Estimated by a model fitted to DFT

crystal	theory	remark	work of separation per unit area [J/m²]
cubic Ir (110) deposited on cubic PrH₂ (110)	ML-r2SCAN+rVV10	-	4.06
Fm-3m ThN(110) on I23 Bi12GeO20(110)	ML-r2SCAN+rVV10	this method failed a lab check: work of separation	3.11
tetragonal Nb₅Ge₃ (110) deposited on hexagonal MoC (10-10)	ML-r2SCAN+rVV10	-	4.66
cuprite Cu₂O (110) deposited on orthorhombic CaCl₂ (110)	ML-r2SCAN+rVV10	-	0.64